SrBi6O4(PO4)4 (space group P-1), Co on O's site
functional: ML-r2SCAN with HSE06 band edges
remark: further charges may be stable
ε(+/0) − Ev: 2.8 eV

AlNd3S6(110) surface (space group No. 36)
functional: ML-r²SCAN
surface energy: 0.6 J m-2

Br solute in Au at 550 K
functional: ML-r²SCAN
free energy change per solute atom on segregation from the bulk to grain boundaries: -0.6 eV

N7Ta3Ti3 (space group No. 146)
functional: ML-r²SCAN
predicted electronic band gap: 0.0 eV

Ra5YbRu2F21 (space group P21), (001) surface
functional: ML-r2SCAN+rVV10
surface energy: 0.5 J m-2

Al7As16FeGa7In(112) surface (space group No. 115)
functional: an ML model of the study of adsorption in HSE06 (starting from r2SCAN's structures)
adsorption energy E_ads of S at the HSE06 level: -0.4 eV

MgF2 (space group Pbcn)
functional: ML-GW (G0W0@r2SCAN)
predicted electronic band gap: 11.3 eV

Hf3Co4S4 (space group P-43m)
functional: ML-r²SCAN
G: 84 GPa

Bi2GeS5 (space group Cmc21), interstitial S, in the growth that favours it most
functional: ML-r2SCAN with HSE06 band edges
remark: further charges may be stable
E_form (EF at midgap): 0.9 eV

amorphous Hf57Cu26Ti11Y6 oxide
functional: ML-r2SCAN with HSE06's shift
remark: a learned potential made the glass; this method failed a lab check
predicted Tauc gap energy ET: 4.1 eV

O24P6SbV5 (space group No. 1), neutral oxygen vacancy, under oxygen-rich conditions
functional: ML-r2SCAN+U
energy of formation: 3.9 eV

Cu(001) on NbSi2(0001) (C40 structure)
functional: ML-r2SCAN+rVV10
remark: this method failed a lab check
work of separation: 3.5 J m-2